Surrogate-model predictions

Within ML-predicted r2SCAN+rVV10, AuSn(0001) (P63/mmc) on a TmMg(100) (Pm-3m) substrate is found to have a separation work of 3.44 J/m2.